Predictions of a model fitted to DFT (not simulated directly)

TiGa3Si2 [P6322] by ML-r2SCAN meta-GGA => shear modulus 72 GPa